Approximate values from a learned model for real and hypothetical materials (not calculations).

With ML-GW (G₀W₀@r2SCAN), we obtain for Cd3BeTe4 (I-42m, no. 121) a predicted least direct gap with spin-orbit coupling of 2.06 eV. With ML-hybrid DFT (HSE06), we obtain for Sr2InTlO5 (Cmc21, no. 36) a predicted least direct gap with spin-orbit coupling of 2.56 eV. Calculations on AgBiSnO4 (P21/m, no. 11) with ML-hybrid DFT (HSE06) yield a predicted least direct gap with spin-orbit coupling of 2.92 eV. Calculations on Rb3BrF2 (P-3m1, no. 164) with ML-hybrid DFT (HSE06) yield a predicted least direct gap with spin-orbit coupling of 5.65 eV.